Predictions of a model fitted to DFT for known or invented materials (not calculations)

* amorphous C19Si47H34 at 2.383 g/cm³: ML-r²SCAN+rVV10 (remark: a learned potential made the glass) ΔE_form 0.14 eV per atom
* amorphous Co51Hf27Mo22 oxide: ML-r²SCAN+rVV10 (remark: a learned potential made the glass) ΔE_form -2.48 eV per atom
* non-crystalline La₀.₄₅Zr₀.₃B₀.₂₅OxNy (N/(N+O) = 0.6): ML-r²SCAN+rVV10 (remark: a learned potential made the glass) ΔE_form -2.29 eV per atom
* non-crystalline As₂₁Au₁₄Se₆₅: ML-r²SCAN+rVV10 (remark: a learned potential made the glass) ΔE_form -0.05 eV per atom
* non-crystalline C₀.₃₉B₀.₃H₀.₂N₀.₁₁ (mass density 2.501 g cm⁻³): ML-r²SCAN+rVV10 (remark: a learned potential made the glass) ΔE_form 0.10 eV per atom
* amorphous In24Ge19Te49As8: ML-r²SCAN+rVV10 (remark: a learned potential made the glass) ΔE_form -0.13 eV per atom
* amorphous Zn50Ge24Al14Cu12 oxide: ML-r²SCAN+rVV10 (remark: a learned potential made the glass) ΔE_form -1.85 eV per atom
* non-crystalline Ge₃₇Se₄₃Te₂₀: ML-r²SCAN+rVV10 (remark: a learned potential made the glass) ΔE_form -0.10 eV per atom
* non-crystalline HfO₂-La₂O₃-Ta₂O₅ (14.5 mol% La₂O₃ and 11.3 mol% Ta₂O₅, balance HfO₂): ML-r²SCAN+rVV10 (remark: a learned potential made the glass) ΔE_form -3.64 eV per atom
* a-B₁₀Fe₈₆Si₄: ML-r²SCAN (remark: a learned potential made the glass) ΔE_form 0.05 eV per atom
* amorphous In78Hf13Ti9 oxide: ML-r²SCAN+rVV10 (remark: a learned potential made the glass) ΔE_form -2.23 eV per atom
* non-crystalline Te₀.₆₆Zr₀.₂₈Ge₀.₀₆O₂: ML-r²SCAN+rVV10 (remark: a learned potential made the glass) ΔE_form -1.84 eV per atom
* amorphous Si65Zn30Sr5 oxide: ML-r²SCAN+rVV10 (remark: a learned potential made the glass) ΔE_form -2.66 eV per atom
* non-crystalline Ta₂O₅-Bi₂O₃-TiO₂-Al₂O₃ (24.3 mol% Bi₂O₃, 19.8 mol% TiO₂ and 5.4 mol% Al₂O₃, balance Ta₂O₅): ML-r²SCAN+rVV10 (remark: a learned potential made the glass) ΔE_form -2.73 eV per atom
* a-B₃₉Mo₂₅W₃₆: ML-r²SCAN (remark: a learned potential made the glass) ΔE_form -0.01 eV per atom
* amorphous Si56Sn31Zn13 oxide: ML-r²SCAN+rVV10 (remark: a learned potential made the glass) ΔE_form -2.39 eV per atom